Q: What does ML-r2SCAN+rVV10 and r2SCAN give for Cs2K3Tl3Br8 (P6_3/mcm)?
A: The hole Fröhlich coupling constant is 8.

Task: estimate the ML-r²SCAN result for GaAl3Sb4 (P-43m).
Answer: hole Fröhlich coupling constant 0.11